Machine-learning estimates, not calculations

tetragonal HfO2(001) with a rhombohedral NaErS2(10-14) overlayer by ML-estimated r²SCAN+rVV10 => work of separation 0.76 J m-2
rhombohedral CdCl2(0001) with a rhombohedral Ga2O3(0001) overlayer by ML-estimated r²SCAN+rVV10 => work of separation 0.27 J m-2
cubic Cu3VS4(110) with a perovskite NdRhO3(100) overlayer by ML-estimated r²SCAN+rVV10 => work of separation 1.37 J m-2
I41/amd Zr9S2(001) on P4/mmm FePt(001) by ML-estimated r²SCAN+rVV10 => work of separation 4.67 J m-2
P6222 NbGe2(0001) on P-31c Ti3O(0001) by ML-estimated r²SCAN+rVV10 => work of separation 4.68 J m-2
rhombohedral TlBiS2(10-14) with a delafossite PtCoO2(0001) overlayer by ML-estimated r²SCAN+rVV10 (remark: this method failed a lab check: work of separation) => work of separation 3.08 J m-2
tetragonal CuBSe2(110) with a monoclinic TaTe2(20-1) overlayer by ML-estimated r²SCAN+rVV10 (remark: this method failed a lab check: work of separation) => work of separation 0.29 J m-2
tetragonal MoSi2(101) with a tetragonal Nb3Si2(110) overlayer by ML-estimated r²SCAN+rVV10 => work of separation 4.1 J m-2
orthorhombic BaI2(001) with an orthorhombic OsAs2(010) overlayer by ML-estimated r²SCAN+rVV10 => work of separation 0.51 J m-2
monoclinic Ta2O5(100) with a hexagonal Pd2Si(0001) overlayer by ML-estimated r²SCAN+rVV10 (remark: this method failed a lab check: work of separation) => work of separation 1.03 J m-2
P6222 TaGe2(10-11) on P42/n Hf3Ge(100) by ML-estimated r²SCAN+rVV10 => work of separation 3.96 J m-2
Cu(111) on Mg-ended KMgF3(001) (cubic perovskite structure) by ML-estimated r²SCAN+rVV10 (remark: this method failed a lab check: a work of adhesion's change between two substrates) => work of separation 0.47 J m-2
P4132 Ta3Al2C(100) on I4/mmm Bi2O2Se(112) by ML-estimated r²SCAN+rVV10 (remark: this method failed a lab check: work of separation) => work of separation 2.81 J m-2
monoclinic Ni5Ge3(100) with a hexagonal La(0001) overlayer by ML-estimated r²SCAN+rVV10 => work of separation 3.14 J m-2
interface between Pb(111) and MgF2(100) by ML-estimated r²SCAN+rVV10 (remark: this method failed a lab check: a work of adhesion's change between two substrates) => work of separation 0.29 J m-2
tetragonal MoO2(100) with an AlB2-type YSi2(10-10) overlayer by ML-estimated r²SCAN+rVV10 => work of separation 1.71 J m-2
fcc Au(110) with a cubic LaPd3(100) overlayer by ML-estimated r²SCAN+rVV10 => work of separation 3.13 J m-2
cubic SrTl(110) with a trigonal Co2AlSi2(01-11) overlayer by ML-estimated r²SCAN+rVV10 => work of separation 1.88 J m-2
cubic K2Pt(111) with a cubic CdTe(111)B overlayer by ML-estimated r²SCAN+rVV10 => work of separation 0.79 J m-2
orthorhombic Ag2SeO4(011) with a cubic BaSnO3(110) overlayer by ML-estimated r²SCAN+rVV10 => work of separation 1.46 J m-2
rhombohedral RbNdO2(0001) with a hexagonal PdTe(10-10) overlayer by ML-estimated r²SCAN+rVV10 (remark: this method failed a lab check: work of separation) => work of separation 0.45 J m-2
cubic Si(110) with a hexagonal NbB2(10-11) overlayer by ML-estimated r²SCAN+rVV10 (remark: this method failed a lab check: work of separation) => work of separation 2.4 J m-2
I4/mcm Cr5B3(101) on P63/mmc Tm(0001) by ML-estimated r²SCAN+rVV10 => work of separation 4.26 J m-2
rhombohedral PrAlO3(11-20) with a cubic LaRu2(110) overlayer by ML-estimated r²SCAN+rVV10 (remark: this method failed a lab check: work of separation) => work of separation 2.12 J m-2
rhombohedral LiCoO2(0001) with a rock-salt SrPo(100) overlayer by ML-estimated r²SCAN+rVV10 => work of separation 0.91 J m-2
cubic HfRu(100) with a L12 NbIr3(110) overlayer by ML-estimated r²SCAN+rVV10 => work of separation 5.72 J m-2
cubic CaO(100) with a M'-GdTaO4(11-1) overlayer by ML-estimated r²SCAN+rVV10 => work of separation 1.1 J m-2
rhombohedral Ba2NF(10-14) with an orthorhombic Ru5Si3(010) overlayer by ML-estimated r²SCAN+rVV10 (remark: this method failed a lab check: work of separation) => work of separation 2.21 J m-2
rock-salt TbAs(100) with a trigonal HfTe2(0001) overlayer by ML-estimated r²SCAN+rVV10 => work of separation 0.44 J m-2
orthorhombic Y4C5(010) with a monoclinic TaTe2(20-1) overlayer by ML-estimated r²SCAN+rVV10 => work of separation 1.51 J m-2
P4/nmm LiOH(001) on Fm-3m SrO(100) by ML-estimated r²SCAN+rVV10 => work of separation 0.78 J m-2
cubic PbS(110) with a monoclinic As2S3(010) overlayer by ML-estimated r²SCAN+rVV10 => work of separation 0.39 J m-2